# Estimates from a network trained on simulations

When Ti₁₀Co₅Bi₂C₃ (space group Pm) is calculated with ML-PBEsol, the ΔH_f is -0.47 eV atom⁻¹.
We ran ML-HSE06 on BaPd2P2 (space group I4/mmm) and found that its predicted energy gap is 0.00 eV.
We ran ML-r2SCAN on CuBiO4 (space group P21/c) and found that its predicted energy gap is 0.09 eV.
We ran ML-r2SCAN+rVV10 on a-Sn₀.₈₃In₀.₀₇Ga₀.₀₇Si₀.₀₃O₁.₉₃ (remark: a learned potential made the glass) and found that its density (d) is 6.41 g/cm³.